A fitted model's guesses for materials that may not exist.

At the ML-DFT-r2SCAN level, the Cr-Fe-Rh compound CrFeRh2 (space group No. 119) shows a best-axis ρλ of 8.7 ×10⁻¹⁶ Ω m². At the ML-DFT-r2SCAN level, Sc4Co4CuNi3Sn12 (space group No. 166) shows a best-axis ρλ of 20.4 ×10⁻¹⁶ Ω m². At the ML-DFT-r2SCAN level, the Hf-Pd-Al compound HfPd3Al2 (space group No. 164) shows a best-axis ρλ of 13.8 ×10⁻¹⁶ Ω m². At the ML-r2SCAN+rVV10 level, TaTe2MoS (space group No. 12) shows a best-axis ρλ of 21.1 ×10⁻¹⁶ Ω m². According to ML-DFT-r2SCAN, FeCoSi2 (space group P21) has a best-axis ρλ of 86 ×10⁻¹⁶ Ω m². According to ML-DFT-r2SCAN, the Fe-Co compound Fe3Co (space group No. 63) has a best-axis ρλ of 10.2 ×10⁻¹⁶ Ω m². At the ML-DFT-r2SCAN level, Sc4Sn3 (space group I4/mmm) shows a best-axis ρλ of 33.0 ×10⁻¹⁶ Ω m². According to ML-DFT-r2SCAN, LaPtAu (space group Cmcm) has a best-axis ρλ of 16.8 ×10⁻¹⁶ Ω m². At the ML-DFT-r2SCAN level, NbIr (space group P63/mmc) shows a best-axis ρλ of 7.5 ×10⁻¹⁶ Ω m². At the ML-DFT-r2SCAN level, La2PtGaAl6 (space group P4mm) shows a best-axis ρλ of 26.5 ×10⁻¹⁶ Ω m². According to ML-DFT-r2SCAN, BaPt2Zn (space group Pmmn) has a best-axis ρλ of 16.0 ×10⁻¹⁶ Ω m². According to ML-DFT-r2SCAN, Y3S2 (yttrium sulfide) (space group No. 166) has a best-axis ρλ of 25.3 ×10⁻¹⁶ Ω m². At the ML-DFT-r2SCAN level, Hf2CO (space group No. 166) shows a best-axis ρλ of 9.5 ×10⁻¹⁶ Ω m². At the ML-DFT-r2SCAN level, the Al-Rh compound Al2Rh (space group No. 71) shows a best-axis ρλ of 10.2 ×10⁻¹⁶ Ω m². At the ML-DFT-r2SCAN level, ZrMoZn (space group R-3m) shows a best-axis ρλ of 13.5 ×10⁻¹⁶ Ω m². According to ML-DFT-r2SCAN, Mn2Pd3In (space group P63/m) has a best-axis ρλ of 16.6 ×10⁻¹⁶ Ω m².